Estimates, from a fitted model

As discussed, the ML-estimated lattice thermal conductivity of HfTe$_{4.8}$S$_{0.2}$ is 0.383 W/(m K).

% CPdBi$_{6}$: ML-estimated phononic thermal conductivity = 0.16 W/(m K)

Exercise 4. Use the fact that the ML-estimated lattice thermal conductivity of Ga$_{0.99}$W$_{0.01}$SSe is 5.4 W/(m K).

PrCd0.8Rh0.2, ML-estimated lattice thermal conductivity κ_L: 0.63 W m⁻¹ K⁻¹ (RT)